Machine-learning estimates, not calculations

AlN, defect pair of Mg at the Al position and Sn at the Al position / ML-hybrid DFT (HSE06) / pairing energy (> 0 is attractive) for neutral pair from neutral constituents 4.58 eV
α-Al2O3 (space group R-3c), vacancy of Al next to a vacancy of Al / ML-predicted hybrid DFT (HSE06) (remark: shallow levels aren't counted) / (4−/5−) charge transition level above the VBM 2.81 eV
HfO2 (space group No. 14), Cr diffusing interstitially, monoclinic, +1 charge state / ML-estimated DFT (r2SCAN) / migration barrier 2.9 eV
ZrO2 (space group P21/c), Cd migration by the vacancy mechanism, monoclinic, on Zr's site, paired with a vacancy of Zr, charge -6 / surrogate DFT (r2SCAN) / migration barrier 2.17 eV
4H-SiC, defect pair of Sn at the Si position and the N interstitial / ML-estimated hybrid DFT (HSE06) (remark: shallow levels aren't counted) / (1+/0) charge transition level above the VBM 1.08 eV
GaN, defect pair of Be at the Ga position and the Cl interstitial / ML-predicted hybrid DFT (HSE06) (remark: shallow levels aren't counted) / (0/1−) charge transition level above the VBM 3.03 eV
α-quartz SiO2 (space group No. 154), defect pair of B at the Si position and the O self-interstitial / ML-hybrid DFT (HSE06) / pairing energy (> 0 is attractive) for (B(Si)–O(i))^{1+} formed from B(Si)^{0} + O(i)^{1+} 2.11 eV
ZnGaInO4 (space group No. 10), defect pair of Be at the In position and an O-on-Zn antisite, ordered alloy structure / ML-estimated hybrid DFT (HSE06) / pairing energy (> 0 is attractive) for (Be(In)–O(Zn))^{0} formed from Be(In)^{1-} + O(Zn)^{1+} 0.84 eV